About these data: all values are estimated by a machine-learned model of the named method and are neither calculated nor measured. Some random noise has been added.

With the ML-r²SCAN functional, the best-site segregation energy for the Mo₃Si/Si(110) interface with the chromium interstitial (remark: an idealized interface) works out to -2.4 eV.
For the dopant segregation energy (best interface site relative to the semiconductor interior, negative if the interface is preferred) of an interface between Ir and Si(111) containing the chlorine interstitial (remark: an idealized interface), ML-r²SCAN yields -3.3 eV.
Density functional theory with ML-r²SCAN puts the interfacial segregation energy (energy at the preferred interface site, taking the semiconductor interior as zero) for one tin atom in place of a host Si atom at the plane of contact between Cr and SiGe(110) (remark: an idealized interface) at -0.12 eV.
Method: ML-r²SCAN; property: solute segregation energy (energy with the dopant at its preferred interface site less that with it in the semiconductor); structure: an interstitial aluminum atom where ZrSi (FeB type) meets Si(110) (remark: an idealized interface); value: -2.1 eV.
What does ML-r²SCAN give for the dopant segregation energy (positive if the dopant prefers the semiconductor interior to every interface site) of a substitutional arsenic atom at the Pd (fcc)/Si(110) interface (remark: an idealized interface)? -0.9 eV.
For nitrogen on a host lattice site sitting between the Ti₂N film and the Si(001) surface (remark: an idealized interface), the segregation energy (final minus initial energy as the dopant leaves the semiconductor interior for the best interface site) at the ML-r²SCAN level of theory is -3.0 eV.
For the FeGe/Ge(001) heterointerface hosting interstitial oxygen (remark: an idealized interface), we find the ML-r²SCAN best-site segregation energy to be -1.4 eV.
We consider a substitutional magnesium atom sitting between the Ta₂Si (CuAl2 type) film and the Si(001) surface (remark: an idealized interface), for which the ML-r²SCAN bulk-to-interface segregation energy is -2.5 eV.
[ML-r²SCAN] The energy of segregation (dopant at the optimal interface site minus dopant in the semiconductor) for an interstitial boron atom at the plane of contact between Be and Si(110) (remark: an idealized interface) is -3.5 eV.
In ML-r²SCAN, the interfacial segregation energy associated with the manganese interstitial where ScIr meets Si(111) (remark: an idealized interface) is about -2.6 eV.
In ML-r²SCAN, the interfacial segregation energy associated with the Zr_i defect at the interface between ScPd₂Ga (relaxed from COD 1523491) and Si(001) (remark: an idealized interface) is about -1.84 eV.
Density functional theory with ML-r²SCAN puts the dopant segregation energy (positive if the dopant prefers the semiconductor interior to every interface site) for nitrogen at a site normally held by Si at the interface of Si(001) with an overlayer of Sc₂Pt (remark: an idealized interface) at about -2.9 eV.
